These calculated values have been blurred a little, so none is exact

compound  symmetry  system  theory  remark  result
ordered zinc-blende SiGe  -  interstitial fluorine diffusion, singly positive  approximate r²SCAN  At the lowest form or the saddle a carrier is only weakly bound, and spreads over much of the supercell  migration barrier (in all three dimensions) 1.22 eV
4H-SiC  P6<sub>3</sub>mc, hexagonal  vanadium incorporated on the silicon sublattice neighboring phosphorus incorporated on the silicon sublattice  approximate HSE06  at or just beyond a band edge in HSE06  transition level above valence band (0/-1) 3.29 eV
monoclinic HfO2  P21/c  Ti on Hf's site next to a vacancy of O  approximate HSE06  -  binding energy (positive if they attract) (Fermi level at mid-gap) 0.6 eV
w-AlN  -  sulfur incorporated on the nitrogen sublattice neighboring calcium incorporated on the aluminum sublattice  approximate HSE06  -  binding energy (positive if they attract) (Ca_Al(-1) + S_N(+1) → Ca_Al–S_N(0)) 0.11 eV
Y3Al5O12  Ia-3d  Ar migration by the interstitial mechanism, garnet, charge 0  approximate r²SCAN  In r2SCAN a form with the displaced host atom further from the guest, or the host further rearranged, lies up to 0.5 eV below the lowest compact form  migration barrier (in all three dimensions) 0.19 eV
c-Si  -  oxygen interstitial neighboring a substitutional nitrogen impurity  approximate HSE06  -  binding energy (positive if they attract) (N_Si(+1) + O_i(0) → N_Si–O_i(+1)) 0.94 eV
alpha-quartz SiO<sub>2</sub>  P3<sub>2</sub>21, trigonal  tin incorporated on the silicon sublattice neighboring sulfur incorporated on the oxygen sublattice  approximate HSE06  -  binding energy (positive if they attract) (S_O(0) + Sn_Si(0) → S_O–Sn_Si(0)) 1.21 eV
wurtzite GaN  -  fluorine–vacancy pair moving on the nitrogen sublattice, triply positive  approximate r²SCAN  The guest and the vacancy have formal charges of one sign, so they may repel, and be kept together only by the definition  migration barrier (within the (0 0 1) plane) 3.63 eV
alpha-Al<sub>2</sub>O<sub>3</sub>  -  hydrogen interstitial neighboring titanium incorporated on the aluminum sublattice  approximate HSE06  -  transition level above valence band (0/-1) 5.89 eV
rutile SnO<sub>2</sub>  -  zinc incorporated on the tin sublattice neighboring zinc incorporated on the tin sublattice  approximate HSE06  Zn_Sn–Zn_Sn(-4) may not be converged  binding energy (positive if they attract) (Zn_Sn(-2) + Zn_Sn(-2) → Zn_Sn–Zn_Sn(-4)) -1.44 eV
zinc-blende GaAs  F-43m, cubic  gallium-site vacancy neighboring zinc incorporated on the gallium sublattice  approximate HSE06  Zn_Ga–v_Ga can rearrange into a lower defect; v_Ga can rearrange into a lower defect  binding energy (positive if they attract) (Fermi level at mid-gap) -0.5 eV
InGaZnO<sub>4</sub>  P2/m, monoclinic  oxygen self-interstitial neighboring silicon incorporated on the gallium sublattice, alloy with ordered site occupancy  approximate HSE06  -  transition level above valence band (+2/+1) 0.03 eV
orthorhombic Si<sub>2</sub>N<sub>2</sub>O  -  interstitial hydrogen diffusion, singly negative  approximate r²SCAN  -  migration barrier (along [0 1 0]) 1.68 eV
wurtzite BeO  -  chlorine–vacancy pair moving on the oxygen sublattice, singly positive  approximate r²SCAN  At the highest saddle the closed shell isn't the lowest electronic state  migration barrier (within the (0 0 1) plane) 5.4 eV
HfZrO<sub>4</sub>  Pc, monoclinic  yttrium incorporated on the zirconium sublattice neighboring lanthanum incorporated on the zirconium sublattice, alloy with ordered site occupancy  approximate HSE06  -  binding energy (positive if they attract) (La_Zr(0) + Y_Zr(0) → La_Zr–Y_Zr(0)) 0.88 eV
zinc-blende InP  F-43m  Mg on In's site next to a vacancy of P  approximate HSE06  -  binding energy (positive if they attract) (between neutral defects) 2.17 eV